Please note that all values here are machine-learned estimates of the indicated method's results, not actual calculations or measurements. Some random noise has been added.

The estimated HSE06 value of the cluster binding energy (isolated neutral vacancy and dopants minus the neutral cluster) for a dopant-vacancy complex of composition P2BeV in Ge (Fd-3m) is about 3.4 eV.
Checked the estimated HSE06 capture energy (drop in energy on adding one neutral interstitial to the neutral cluster) for the complex formed when the F_i defect joins a cluster of two In substituted next to a vacancy in germanium and got about 2.0 eV.
If you need the total binding energy (fully separated minus clustered, neutral charge states throughout) for a vacancy whose nearest neighbours include one Sn and two Ga in Ge (Fd-3m), estimated HSE06 gives about 1.6 eV.
The relaxed adhesion energy (work per area to split the interface, minimized over which surface keeps the impurity) for Ag(001)/V-ended cubic perovskite-type SrVO3(001) with 8.2e14 O atoms per square centimetre between film and substrate (remark: not checked against measurements), according to estimated r2SCAN, is 1.26 J/m².
For the segregation energy (negative when the best interface site is more stable than a site inside the semiconductor) for an interface between Ti and Si(110) containing C on the Si sublattice (remark: an idealized interface), the estimated r2SCAN value is about -3.22 eV.
Estimated binding energy (energy released when two neutral defects form a neutral pair) for Na at an interstitial site and the Al interstitial side by side in AlAs (F-43m) (estimated HSE06): about 0.5 eV.
Our estimated r2SCAN estimate of the dopant segregation energy (positive if the dopant prefers the semiconductor interior to every interface site) for the vanadium interstitial sitting between the Y5Ge3 film and the Si(111) surface (remark: an idealized interface) is -1.93 eV.
Next is Ni(001) on fluorite-type SrF2(111) with C at a coverage of 3/4 ML between them (remark: not checked against measurements), where estimated r2SCAN puts the interfacial work of separation (both surfaces relaxed, impurity retained by the one that binds it more strongly) at about 0.0 J/m2.
We consider one Na atom in an interstitial position with one Te atom in place of a host O atom as its nearest neighbour in ZnO, for which the estimated HSE06 neutral-pair binding energy is -0.20 eV.
Estimated HSE06 predicts the defect-defect binding energy for Li substituting for Si and the C-on-Si substitution side by side in SiGe, ordered as zinc blende (the real alloy is random) (remark: all defects neutral) to be 0.3 eV.
Going by estimated r2SCAN, the dopant segregation energy for Au at an interstitial site at the buried interface of Mo-covered SiGe(001) (remark: an idealized interface) should be -2.9 eV.
The estimated r2SCAN prediction for the relaxed work of adhesion of Rh(001) on Sc2O3(110) (bixbyite structure) with a sheet density of 7.3e14 Cl atoms per cm² between them (remark: not checked against measurements) is about 0.1 J/m2.
What does estimated HSE06 give for the defect-pair binding energy (all species neutral, positive for attraction) of the first-neighbour pair formed by Cd on the Al sublattice and the N_i defect in LaAlO3 (R-3c)? about 1.0 eV.
The defect-defect binding energy that estimated HSE06 assigns to one Ti atom in place of a host Ge atom with vanadium at an interstitial site as its nearest neighbour in germanium (remark: all defects neutral) is 1.8 eV.
